Calculated results with some random noise added

4H-silicon carbide, pair made of a sulfur-for-carbon substitution and a sulfur-for-carbon substitution | approximate HSE06 | pairing energy (S_C^× + S_C^× → (S_C–S_C)^×, isolated defects minus complex) -0.09 eV
hexagonal gallium(III) nitride, pair made of a silicon-for-gallium substitution and a silicon-for-gallium substitution | approximate HSE06 | pairing energy (neutral defects, isolated defects minus complex) -0.22 eV
HfO2 (hafnia) (space group Pca2_1), pair made of a nitrogen-for-oxygen substitution and a tantalum-for-hafnium substitution | approximate HSE06 | pairing energy (N_O′ + Ta_Hf^× → (N_O–Ta_Hf)′, isolated defects minus complex) -0.11 eV
germanium-I, pair made of substitutional aluminum and substitutional nitrogen | approximate HSE06 | pairing energy (Al_Ge′ + N_Ge^• → (Al_Ge–N_Ge)^×, isolated defects minus complex) 1.66 eV
α-Al2O3 (space group R-3c), C on Al's site next to Cl on O's site | approximate HSE06 (remark: C_Al–Cl_O can rearrange into a lower defect) | pairing energy (C_Al^× + Cl_O^• → (C_Al–Cl_O)^•, isolated defects minus complex) 1.42 eV
molybdenite (molybdenum disulphide) (space group P6_3/mmc), pair made of a selenium-for-sulfur substitution and a tantalum-for-molybdenum substitution | approximate HSE06 | pairing energy (Se_S^× + Ta_Mo′ → (Se_S–Ta_Mo)′, isolated defects minus complex) 0.12 eV
hexagonal lanthana, pair made of a hafnium-for-lanthanum substitution and a nitrogen-for-oxygen substitution | approximate HSE06 (remark: a level of Hf_La(0) may be missing) | pairing energy (neutral defects, isolated defects minus complex) 2.77 eV
β-silicon nitride, pair made of a hafnium-for-silicon substitution and a phosphorus-for-silicon substitution | approximate HSE06 (remark: some electrons of Hf_Si(-2) may be the host's own) | pairing energy (Hf_Si′′ + P_Si′ → (Hf_Si–P_Si)′′′, isolated defects minus complex) 1.22 eV
diamond cubic silicon, pair made of substitutional aluminum and the carbon interstitial | approximate HSE06 (remark: Al_Si–C_i can rearrange into a lower defect) | pairing energy (neutral defects, isolated defects minus complex) 1.52 eV
baddeleyite (zirconium dioxide), pair made of a germanium-for-zirconium substitution and a strontium-for-zirconium substitution | approximate HSE06 | pairing energy (Ge_Zr′′ + Sr_Zr′′ → (Ge_Zr–Sr_Zr)′′′′, isolated defects minus complex) -0.52 eV
wurtzite AlN (space group P63mc), Ge on Al's site next to Si on Al's site | approximate HSE06 | pairing energy (Ge_Al′ + Si_Al′ → (Ge_Al–Si_Al)′′, isolated defects minus complex) 1.14 eV
β-gallium(III) oxide, pair made of a lithium-for-gallium substitution and a zinc-for-gallium substitution | approximate HSE06 | pairing energy (neutral defects, isolated defects minus complex) 0.91 eV